Rough figures, taken from calculations and perturbed at random.

For the F_i-B_Si associate in α-quartz silica (remark: B_Si–F_i(0) can rearrange into a lower defect; B_Si–F_i can rearrange into a lower defect; F_i(+1) can rearrange into a lower defect; F_i can rearrange into a lower defect), approximate HSE gives the binding energy (positive if they attract) (Fermi level at the valence band's top) as about 1.67 eV.
This section concerns Si on Al's site next to a vacancy of Al in α-Al2O3 (R-3c) (remark: Si_Al–v_Al(-4) may not be converged; Si_Al–v_Al can rearrange into a lower defect; v_Al can rearrange into a lower defect), whose binding energy (positive if they attract) (Si_Al(-1) + v_Al(-3) → Si_Al–v_Al(-4)) in approximate HSE is -0.57 eV.
In this work, the binding energy (positive if they attract) (Ga_Mg(+1) + v_Mg(0) → Ga_Mg–v_Mg(+1)) for the V_Mg-Ga_Mg associate in periclase (magnesium oxide) at the approximate PBE0 level is about 0.09 eV.
For the H_i-Mo_W associate in 2H-tungsten diselenide, the approximate HSE binding energy (positive if they attract) (Fermi level at the conduction band's bottom) is 0.01 eV.
